Li deposited on AlN(10-10); ML-r2SCAN with HSE06 band edges (remark: this method failed a lab check); Schottky barrier to the conduction band: 2.54 eV